About these data: all values are estimated by a machine-learned model of the named method and are neither calculated nor measured. Some random noise has been added.

Within the estimated r2SCAN+rVV10 approximation, the relaxed work of separation for the Nb(110)/CaF₂(111) interface with 3.1 oxygen atoms per square nanometre (remark: this method failed a lab check: a work of adhesion's change between two substrates) takes the value 0.75 J/m^2.
Modelling antimony substituting for sulfur next to the sulfur vacancy (SbS–VS) in 2H-moly disulfide (P6$_{3}$/mmc, No. 194) with estimated HSE06 hybrid DFT, one finds that the E$_{b}$ for neutral defects (isolated defects minus complex) is 1.0 eV.
For the pairing energy for neutral defects (isolated defects minus complex) of a complex of a substitutional B impurity and a substitutional Y impurity in cubic diamond (carbon), estimated HSE06 hybrid DFT yields 2.6 eV.
Within estimated HSE06 hybrid DFT, the pairing energy (> 0 is attractive) for neutral defects for a complex of Sc on a lattice site and Ru at an interstitial site (Sc$_{Si}$–Ru$_{i}$) in diamond cubic elemental silicon (Fd$\bar{3}$m) comes to 2.3 eV.
With exchange and correlation described by estimated r2SCAN meta-GGA, the relaxed work of separation for Ta₃N₅(110) coated with TiN(001), with 6.2e14 oxygen atoms per square centimetre at the boundary (remark: not checked against measurements) is 0.9 J/m^2.
